Values estimated by a neural network for real and hypothetical materials:

Within ML-HSE06+SOC, GaAs/ZnS0.3125Se0.6875 on Ge(001) (remark: this method failed a lab check) is found to have a hole barrier from the first layer into the second of 0.97 eV. amorphous Si-Al-Sc-O (cation ratio Si:Al:Sc = 38:33:29) was studied in ML-r2SCAN meta-GGA (remark: a learned potential made the glass), where its formation energy equals -3.20 eV/atom.